1. K3O3PSe [P21/m]: ML-r²SCAN+U G 11.7 GPa
2. Ca2ScF7 [P21/c]: ML-HSE06+D3 predicted band-gap energy 9.15 eV
3. CaMg2Sb2(10-11) with a NaCl(100) overlayer: ML-r²SCAN+rVV10 with HSE06 band edges valence band offset of NaCl with respect to CaMg2Sb2 -4.72 eV
4. Br6Rb2Se [Fm-3m]: ML-r²SCAN+rVV10 predicted band-gap energy 1.78 eV
5. Mg(0001) deposited on ZrSiO4(101) (zircon type): ML-r²SCAN+rVV10 (remark: this method failed a lab check) work of separation 1.05 J/m2
6. Er2Ge2InS4 [P4/mnc]: ML-r2SCAN meta-GGA G 35.0 GPa
7. amorphous iron-silicon-boron (75 at.% Fe, 9 at.% Si and 16 at.% B): ML-r2SCAN meta-GGA (remark: a learned potential made the glass; the modulus is about 15% above a fully relaxed glass's) E 171 GPa
8. Fe5Ga2Si(1 0 0) [Fmm2]: ML-r2SCAN meta-GGA surface energy γ 1.65 J/m2
9. non-crystalline yttrium-antimony-selenium (39 at.% Y, 23 at.% Sb and 38 at.% Se): ML-r2SCAN meta-GGA (remark: a learned potential made the glass) static dielectric constant 22.3
10. InP0.5625Sb0.4375/In0.8125Al0.1875Sb heterostructure, (001) orientation, at the in-plane lattice constant of In0.8125Al0.1875Sb: ML-HSE06 with spin–orbit coupling (remark: this method failed a lab check) valence band offset of InP0.5625Sb0.4375 with respect to In0.8125Al0.1875Sb -0.09 eV
11. AgNa [Fm-3m]: ML-r²SCANh static dielectric constant 11.9
12. Al0.3125Ga0.6875As0.9375P0.0625/In0.125Al0.625Ga0.25P on GaAs(001): ML-HSE06 with spin–orbit coupling (remark: this method failed a lab check) conduction band offset of In0.125Al0.625Ga0.25P with respect to Al0.3125Ga0.6875As0.9375P0.0625 -0.36 eV
13. Ge/In0.1875Ga0.8125As heterostructure, (110) orientation, at the in-plane lattice constant of GaAs: ML-HSE06 with spin–orbit coupling (remark: this method failed a lab check) conduction band offset of In0.1875Ga0.8125As with respect to Ge -0.12 eV
14. As4HfNiPd3Ti2 [Pm]: ML-r2SCAN meta-GGA predicted band-gap energy 0.00 eV
15. non-crystalline Y17.9Ge8.2La5.6Si5.6O62.8: ML-r²SCAN+rVV10 (remark: a learned potential made the glass) formation energy relative to the pure elements -3.27 eV atom⁻¹
16. La2O4Rh [I4/mmm]: ML-r2SCAN meta-GGA G 67 GPa
17. monolayer SnS contacted by Mo(110): ML-r²SCAN+rVV10 work of separation without relaxation 3.93 J/m2
18. SnSe(100) [Pnma] with a Sb2Te2Se(0001) overlayer: ML-r²SCAN+rVV10 with HSE06 band edges valence band offset of Sb2Te2Se with respect to SnSe -0.01 eV
19. Y(0001) deposited on Ca-terminated CaSnO3(010) (orthorhombic perovskite type): ML-r²SCAN+rVV10 with HSE06 band edges Schottky barrier Φn -0.10 eV
20. monolayer arsenene contacted by Pd(111): ML-r²SCAN+rVV10 with HSE06 band edges (remark: this method failed a lab check) Schottky barrier Φn 0.99 eV
21. Ga2AsP(112) [zincblende (110)] grown on Nb6C5(021): ML-r²SCAN+rVV10 (remark: this method failed a lab check) work of separation 1.86 J/m2
22. AlGaAs2(001) contacted by Hf2Au: ML-r2SCAN meta-GGA interfacial energy σ 0.45 J/m2
23. BaMo2SeO9 [I-4], (110) surface, from the bulk band edges: ML-HSE06 hybrid DFT E_vac − E_VBM 8.33 eV
24. GaAs(001) contacted by RuZn3: ML-r²SCAN with HSE06 band edges (remark: this method failed a lab check) Schottky barrier Φn 0.60 eV